| crystal | method | remark | φ$_{Bn}$ [eV] |
|---|---|---|---|
| film of VRh$_{3}$ on diamond (110) | ML-r2SCAN with HSE06 band edges | this method failed a lab check | 4.28 |
| film of TiPdGe on 3C-SiC (001) | ML-r2SCAN with HSE06 band edges | this method failed a lab check | 0.33 |